B2 Hf1 Mg1 O6 (space group R-3, #148), (01-12) slab / ML-r2SCAN+rVV10 / surface energy 1.2 J/m2
La2Zn2In3IrSe9 (space group P3m1) / ML-G0W0 with spin-orbit coupling / estimated band gap 0.8 eV
LaScO3 (space group I4/mcm), neutral La vacancy, La-rich / ML-r2SCAN / defect formation energy 12.9 eV
Al12 Fe3 Mg1 Nb4 Y4 (space group Cm, #8), (201) slab / ML-r2SCAN / work function 3.9 eV
film of perovskite LaLuO₃ (001) on orthorhombic LaInO₃ (001), lattice match 2 / ML-r2SCAN+rVV10 with HSE06 band edges / valence offset (film less substrate) -0.1 eV
La6Mg7Te16 (space group Pmc21) / ML-HSE06 with spin-orbit coupling where it matters / mean electron mass 0.6 m_e
Fm-3m HfO2(111) on Fd-3m Ge(100) / ML-r2SCAN+rVV10 (remark: this method failed a lab check) / work of separation 0.7 J/m²
interface between Pd (001) and Ta-terminated Ta₂AlC (0001) / ML-r2SCAN+rVV10 (remark: this method failed a lab check) / work of separation 5.8 J/m²